Output of a DFT surrogate for known or invented materials:

a-Hf-Lu-Zr-O-N (cation ratio Hf:Lu:Zr = 65:19:16, N/(N+O) = 0.55) by ML-r2SCAN with HSE06's shift (remark: a learned potential made the glass; this method failed a lab check) -> predicted Tauc gap 3.1 eV